Calculated results with some random noise added

According to approximate HSE06, P on S's site next to Ti on Mo's site in 2H-MoS2 (P63/mmc) (remark: P_S–Ti_Mo(-3) may not be converged) has a depth of the -2/-3 level below the CBM of 0.35 eV. According to approximate HSE06, the C_O substitutional defect with substitutional F on the O site as its nearest neighbour in α-Al2O3 (R-3c) (remark: C_O–F_O(-1) has rearranged away from the named sites) has a distance of the 0/-1 level below the conduction band of 3.25 eV. According to approximate HSE06, the nearest-neighbour pair of one N atom in place of a host O atom and a single F atom replacing O in cubic Sc2O3 (Ia-3) has a +1/0 transition level relative to the CBM (downward) of 4.09 eV. At the approximate HSE06 level, N on O's site next to Si on La's site in hexagonal La2O3 (P-3m1) shows a +3/+2 level below the conduction band minimum of 3.32 eV.